A fitted model's guesses

With ML-r2SCAN, we obtain for Sb3Ru/SiO2 (remark: a learned potential made the glass) an unrelaxed work of adhesion of 0.04 J/m^2.

With ML-r2SCAN, we obtain for K3NaO6Rh2 in C2/m, #12 a K0 of 90 GPa.

Calculations on the β-AlGaO3/β-(Al0.375Ga0.625)2O3 heterojunction, (001) orientation, at the in-plane lattice constant of β-Al1.5Ga0.5O3 with an ML model of a dielectric-dependent hybrid + SOC (remark: this method failed a lab check) yield a VBO (first layer − the second layer) of -0.06 eV.

With ML-r2SCAN, we obtain for Al2O6SnSr in R-3, #148 a total (electronic + ionic) dielectric constant of 9.2.

Calculations on a Mg2Os10Sc5Ta3(110) slab in P4/mmm, #123 with ML-r2SCAN yield a work function φ of 4.43 eV.

Calculations on tetragonal ClDyO with ML-r2SCAN yield an ion-clamped dielectric constant of 3.96.

Calculations on a dilute Pd impurity in Mg in P6_3/mmc, #194 with ML-r2SCAN yield a solution energy relative to the elemental solute of -1.17 eV.

With ML-r2SCAN, we obtain for S11Sc6Zr in R3c, #161 a predicted band gap Eg of 1.63 eV.